ML-r²SCAN gives CdCaGeO4 [Cmcm, no. 63] (for T = 300 K) an isotopically pure lattice thermal conductivity of 7 W/(m K). ML-r²SCAN gives Ca3Hf on amorphous HfSiO4 (remark: a learned potential made the glass) a unrelaxed work of separation of 2.9 J/m².